Estimated by a model fitted to DFT

* SiC (P63mc), Ta migration by the vacancy mechanism, 4H, on Si's site, paired with a vacancy of Si, charge +2: ML-estimated HSE06 activation energy for migration 5.66 eV